# Values estimated by a neural network for possibly hypothetical materials

Calculations on uranium dinitride (UN2) (P4_2/mnm) with ML-r2SCAN yield a shear modulus G of 79 GPa. Calculations on In1 Ta1 Zn2 (P4/mmm) with ML-r2SCAN yield a shear modulus G of 76 GPa. Calculations on F1 Ir3 Li4 (P6_3/mmc) with ML-r2SCAN+rVV10 yield a shear modulus G of 67 GPa. With ML-r2SCAN, we obtain for C1 Ca1 Mg1 Rh1 (P4/nmm) a shear modulus G of 37.1 GPa. With ML-r2SCAN+rVV10, we obtain for Al32 B1 P31 (P-43m) a shear modulus G of 48.2 GPa. Calculations on K8MnFe2Te6S (P1) with ML-r2SCAN yield a shear modulus G of 8.5 GPa. With ML-r2SCAN, we obtain for YIrGaAl4 (P4/mmm) a shear modulus G of 73 GPa. With ML-r2SCAN, we obtain for AlMo3Te2 (C2/m) a shear modulus G of 20.8 GPa. Calculations on Ag1 Bi1 Ca9 Mo4 O20 (P2_1) with ML-r2SCAN+U yield a shear modulus G of 48.6 GPa. With ML-r2SCAN, we obtain for In1 Mo1 O6 Sc1 (Pnc2) a shear modulus G of 68 GPa. With ML-r2SCAN, we obtain for PaMnGe (C2/m) a shear modulus G of 58 GPa. With ML-r2SCAN, we obtain for Ru1 S1 Se1 (Pmn2_1) a shear modulus G of 102 GPa.